Surrogate-model predictions (not calculations):

ML-r²SCAN predicts that K5Ho4Sn4O16F in I-4 has a maximum piezoelectric coupling k² for the thickness mode of 0.11 %.

ML-r²SCAN predicts that a neutral Ba vacancy (VBa) in Ba7Ir12B12 in R-3m (μ_Ba at the Ba-rich limit) has a change in net magnetic moment of -0.01 Bohr magnetons.

ML-r²SCAN gives YWGe in P4/nmm a g(EF) of 0.352 per eV per atom.

ML-r²SCAN gives Co3Pd12Cu in P4/mmm a Fermi velocity vF (rms) of 4.14 ×10⁵ m/s.

ML-r²SCAN predicts that Sc3V5In2O20 in I41/amd has an αe of 45.8 Å³ per formula unit.

ML-r²SCAN predicts that La3Ni4Ga4 in P6222 has a Ranganathan–Ostoja-Starzewski anisotropy index of 0.260.

ML-r²SCAN predicts that Y3Ti2Mn3S9 in P-3m1 has a Debye temperature (ΘD) of 337 K.

ML-r2SCAN+rVV10 and r2SCAN gives ScAsSe3 in R3m a maximum piezoelectric coupling k² for the thickness mode of 9.57 %.

ML-r²SCAN predicts that NaZnHSe in R-3m has an E-modulus of 53 GPa.

ML-r²SCAN predicts that Gd3Pd5 in Cmcm has an absorptive part of the interband relative permittivity at 3 eV of 12.9.

ML-HSE gives ADA (NH6AsO4) in I-42d a crystallographic density Dx of 2.26 g/cc.

ML-revTPSS predicts that BiCuS in Pnma has a crystallographic density Dx of 7.33 g/cc.

ML-r²SCAN gives V2In8GaSn3Au4 in Pnma a cohesive energy per atom with spin-orbit coupling (SOC) of 3.10 eV per atom.

ML-HSE06 + spin-orbit coupling gives the junction between InAs1−xPx (x = 0.875) and InxAl1−xAs (x = 0.125) (substrate: GaAs(001)) a predicted energy gap of the second layer of 1.86 eV.

ML-r²SCAN predicts that Mg3(SO4)(TeO3)2 in P21 has a predicted dE_g/d ln V of 0.30 eV.

ML-HSE predicts that HgBeSiO4 in I-4 has a n_max − n_min of 0.048.

ML-r2SCAN+rVV10 shifted to the HSE06 gap gives C14H12O3 in P-1 an absorption threshold for vertical transitions at α = 10 μm⁻¹ of 3.68 eV.

ML-r²SCAN gives V3Ru4Zn in R-3m a reflectivity (450 nm) of 66.6 %.

ML-r2SCAN+rVV10 gives BaAlSbSe4 in P21/m a κL,min of 0.337 W/(m·K).

ML-r²SCAN predicts that Ni8CoPt7 in P4/mmm has an abs(P(EF)) of 64.9 %.

ML-r2SCAN+rVV10 gives R-3m Bi4Se3(0001) on P63/mmc Ru(0001) a minimum interfacial distance of 2.55 Å.

ML-HSE06 + spin-orbit coupling gives the junction between InxGa1−xAs (x = 0.6875) and In0.1875Al0.8125P0.0625Sb0.9375 (substrate: GaSb(110)) a predicted energy gap of the first layer of 0.210 eV.

ML-r²SCAN predicts that Cr2RhIr5 in Pbam has a reflectivity (650 nm) of 63.3 %.

ML-r²SCAN predicts that CdAuS2 in P-1 (evaluated at temperature T = 300 K) has an off-diagonal contribution to lattice thermal conductivity in percent of 5.8.